Within ML-r2SCAN with HSE06 band edges, a zirconium-on-yttrium substitution (Zr_Y) in SrY2Si3O10 (P-1) (in the growth that favours it most) (remark: further charges may be stable) is found to have a defect formation energy ΔHD,q (q = +1, EF = EV) of -3.91 eV.

Ca3Au2Ga7 (R-3m) was studied in ML-r²SCAN, where its unscreened Drude plasma frequency ħω_p equals 5.50 eV.